# Surrogate-model predictions for known or invented materials

Pnma PtSi(100) on Pnma CuSbS2(001) | ML-r²SCAN+rVV10 with HSE06 band edges (remark: this method failed a lab check) | electron barrier: 0.68 eV